Surrogate-model predictions

compound, space group, case, theory, remark, result
diamond cubic Si, -, silver–sodium defect pair (Ag_Si–Naᵢ), ML-estimated HSE06, -, binding energy (positive if they attract) (Ag_Si(-2) + Na_i(+1) + e⁻ → Ag_Si–Na_i(-2)) 1.14 eV
monoclinic HfO₂, #14, carbon–indium defect pair (CHf–InHf), ML-HSE06, shallow levels aren't counted, transition level below conduction band (-1/-3) 1.3 eV